Machine-learning estimates for real and hypothetical materials (not first-principles results)

When FeB4 on a Si (110) substrate is calculated with ML-r²SCAN with HSE06 band edges (remark: this method failed a lab check), the electron barrier is 0.47 eV. We ran ML-r²SCAN on monoclinic Tl2Nb4O11 (P2_1/m) and found that its electronic permittivity is 5.01.